Neural-network predictions (not simulated directly).

[ML-r2SCAN+rVV10] amorphous S46H26N13W15 at 2.569 g/cm³ (remark: a learned potential made the glass): elastic modulus (E) = 83 GPa
[ML-r2SCAN and r2SCAN+rVV10] triclinic BaAu2SiOS3 (No. 1): electronic part of the relative permittivity (εel) = 5.53
[ML-r2SCAN] interface between Ta3B4 and Ga2AsSb(110): interface energy per unit area = 1.59 J/m²
[ML-r2SCAN] orthorhombic K2Mg7Ag15AuO7 (No. 25): electrical resistivity at 300 K = 12.2 μΩ-cm